{"formula": "In4Mg3PdPt3", "sg": "P2, #3", "xc": "ML-r2SCAN", "plasma energy [eV]": 4.9}
{"formula": "GaHfZn2Zr", "sg": "Amm2, #38", "xc": "ML-r2SCAN", "formation energy from the elements [eV per atom]": -0.4}
{"formula": "cubic BaF2(111) deposited on rhombohedral MgPSe3(0001)", "xc": "ML-r2SCAN+rVV10", "remark": "this method failed a lab check", "work per unit area to separate the interface into two free surfaces [J/m^2]": 0.2}
{"formula": "D03 LaMg3(100)/orthorhombic CaSnO3(001) stack", "xc": "ML-r2SCAN+rVV10 with HSE06 band edges", "remark": "this method failed a lab check", "n-type Schottky barrier [eV]": 0.0}
{"formula": "interface of NaNbO3 with LaSc0.75Y0.25O3, (001) orientation, at the in-plane lattice constant of PbZr0.5Sn0.5O3", "xc": "an ML model of a dielectric-dependent hybrid+SOC", "remark": "this method failed a lab check", "E_v(first layer) - E_v(second layer) [eV]": 0.4}
{"formula": "cubic PbS(100) on top of zircon-type TaBO4(110)", "xc": "ML-r2SCAN+rVV10 with HSE06 band edges", "E_v(film) - E_v(substrate) [eV]": 4.6}
{"formula": "N2RaTh", "sg": "P6_3/mmc, #194", "xc": "ML-HSE06", "high-frequency dielectric constant": 7.2}
{"formula": "amorphous Ge35As27Se38 (at.%)", "xc": "ML-r2SCAN with HSE06's shift", "remark": "a learned potential made the glass; this method failed a lab check", "estimated Tauc band gap [eV]": 0.9}
{"formula": "Al16GeSe8Si7", "sg": "I-4, #82", "case": "Se_Ge center", "xc": "ML-HSE06", "remark": "further charges may be stable", "ε(0/−1) − E_v [eV]": 1.8}
{"formula": "Cs2ReH6", "sg": "Fm-3m", "xc": "ML-r2SCAN+rVV10 and HSE06", "high-frequency dielectric constant": 2.9}
{"formula": "amorphous Hf0.59Si0.41O1.69N0.21", "xc": "ML-r2SCAN+rVV10", "remark": "a learned potential made the glass", "E_form [eV per atom]": -3.1}
{"formula": "Mo8P5/AlP(001) contact", "xc": "ML-r2SCAN", "interface energy [J/m^2]": 1.4}
{"formula": "Fm-3m NaCl(100) on P2/c InTaO4(010)", "xc": "ML-r2SCAN+rVV10", "remark": "this method failed a lab check", "work per unit area to separate the interface into two free surfaces [J/m^2]": 0.6}
{"formula": "CsLuRbSmTe4", "sg": "Pm, #6", "xc": "ML-r2SCAN+rVV10", "remark": "without LO-TO splitting", "top zone-centre optical mode [cm-1]": 159}
{"formula": "PdGe/InGaP2(110) contact", "xc": "ML-r2SCAN", "interface energy [J/m^2]": 0.7}
{"formula": "Rh in Pt at 600 K", "xc": "ML-r2SCAN", "grain boundary segregation free energy [eV]": 0.1}
{"formula": "F6GaInSn", "sg": "P3m1, #156", "xc": "ML-r2SCAN+rVV10", "remark": "without LO-TO splitting", "top zone-centre optical mode [cm-1]": 533}
{"formula": "cubic BP(100) deposited on trigonal CaZn2As2(10-11)", "xc": "ML-r2SCAN+rVV10", "remark": "this method failed a lab check", "work per unit area to separate the interface into two free surfaces [J/m^2]": 1.4}
{"formula": "Pd2SrZn3", "sg": "Cmcm, #63", "xc": "ML-r2SCAN+rVV10", "estimated band-gap energy [eV]": 0.0}
{"formula": "CuPt2Se6", "sg": "P-31m, #162", "case": "(10-10) surface", "xc": "ML-r2SCAN", "surface formation energy [J/m^2]": 0.5}
{"formula": "tetragonal MoO2(100)/trigonal MgO2H2(0001) stack", "xc": "ML-r2SCAN+rVV10 with HSE06 band edges", "remark": "this method failed a lab check", "n-type Schottky barrier [eV]": 5.4}
{"formula": "amorphous SiO2/HfO2 with a mixed-oxide dipole layer (50% Sr, 50% V, 3.6×10¹⁴ cations/cm²)", "xc": "ML-r2SCAN", "remark": "a learned potential made the glass; this method failed a lab check; the HfO2 is largely crystalline", "threshold voltage shift ΔV_th [V]": -0.62}
{"formula": "hexagonal MoS2(0001) deposited on orthorhombic Si2CN4(100)", "xc": "ML-r2SCAN+rVV10", "remark": "this method failed a lab check", "work per unit area to separate the interface into two free surfaces [J/m^2]": 0.3}
{"formula": "crystalline Ag3Nb electrode on a-HfO2, interfacial oxygen 2 nm⁻²", "xc": "ML-r2SCAN", "remark": "a learned potential made the glass; this method failed a lab check", "effective workfunction Φ_eff [eV]": 4.3}